Surrogate-model predictions

When bcc Nb(110)/orthorhombic Ca₃SiO(001) is calculated with estimated r2SCAN+rVV10 (remark: this method failed a lab check: work of separation), the work of separation is 1.15 J/m². When rutile RuO₂(110)/cubic GaN(100) is calculated with estimated r2SCAN+rVV10 (remark: this method failed a lab check: work of separation), the work of separation is 4.24 J/m². We ran estimated r2SCAN+rVV10 on cubic YH₂(110)/cubic BaZrO₃(110) (remark: this method failed a lab check: work of separation) and found that its work of separation is 1.36 J/m². We ran estimated r2SCAN+rVV10 on cubic Ba₃SnO(110)/hexagonal YCu₅(10-10) and found that its work of separation is 1.18 J/m². We ran estimated r2SCAN+rVV10 on tetragonal MnPd(001)/cubic MgPd(100) and found that its work of separation is 3.21 J/m². We ran estimated r2SCAN+rVV10 on hcp Lu(10-11)/fcc Pt(100) and found that its work of separation is 6.03 J/m². When the interface between Zr(0001) and MnP-structured PtSi(111) is calculated with estimated r2SCAN+rVV10 (remark: this method has passed no lab check, and failed one on pairs that react), the work of separation is 4.2 J/m². When rhombohedral CaPdF₆(01-12)/cubic AlAs(110) is calculated with estimated r2SCAN+rVV10, the work of separation is 2.06 J/m². When orthorhombic CaAg(010)/tetragonal MoO₂(001) is calculated with estimated r2SCAN+rVV10, the work of separation is 2 J/m². When orthorhombic Sb₂S₃(100)/orthorhombic HfGeTe₄(010) is calculated with estimated r2SCAN+rVV10, the work of separation is 0.33 J/m². We ran estimated r2SCAN+rVV10 on P63/mmc Ti2InN(0001) on Fdd2 Y3Ge5(011) and found that its work of separation is 3.54 J/m². We ran estimated r2SCAN+rVV10 on P63/mmc Ti3AlC2(0001) on Pmc21 AlGaN2(010) [wurtzite (10-10)] (remark: this method failed a lab check: work of separation) and found that its work of separation is 4.06 J/m². When cubic SrO(100)/trigonal SrSb₂O₆(10-12) is calculated with estimated r2SCAN+rVV10, the work of separation is 1.15 J/m². We ran estimated r2SCAN+rVV10 on the interface between Ba(110) and FeB-structured TiSi(210) (remark: this method has passed no lab check, and failed one on pairs that react) and found that its work of separation is 1.6 J/m². We ran estimated r2SCAN+rVV10 on tetragonal Fe₂B(001)/bcc V(111) and found that its work of separation is 5.42 J/m². When rhombohedral Al₂O₃(01-12)/tetragonal Ag₂BaGeS₄(110) is calculated with estimated r2SCAN+rVV10, the work of separation is 0.72 J/m². When R-3m GeSb2Te4(0001) on R-3m Bi2Te3(0001) is calculated with estimated r2SCAN+rVV10, the work of separation is 0.32 J/m². When rhombohedral NaLuS₂(10-14)/tetragonal CuAlS₂(110) is calculated with estimated r2SCAN+rVV10, the work of separation is 0.75 J/m². When R-3m PtCoO2(0001) on Immm RbO(011) is calculated with estimated r2SCAN+rVV10 (remark: this method failed a lab check: work of separation), the work of separation is 1.44 J/m². When Li(110) on TiSi(210) (FeB structure) is calculated with estimated r2SCAN+rVV10 (remark: this method has passed no lab check, and failed one on pairs that react), the work of separation is 1.82 J/m². When D022 NbGa₃(112)/hexagonal NiSb(10-10) is calculated with estimated r2SCAN+rVV10, the work of separation is 1.56 J/m². We ran estimated r2SCAN+rVV10 on tetragonal AgGaSe₂(101)/tetragonal NiF₂(110) and found that its work of separation is 0.64 J/m². We ran estimated r2SCAN+rVV10 on rock-salt GdSb(100)/cubic CdTe(110) (remark: this method failed a lab check: work of separation) and found that its work of separation is 0.76 J/m². We ran estimated r2SCAN+rVV10 on P-3m1 PdTe2(0001) on P63/mmc Li3P(0001) (remark: this method failed a lab check: work of separation) and found that its work of separation is 0.81 J/m².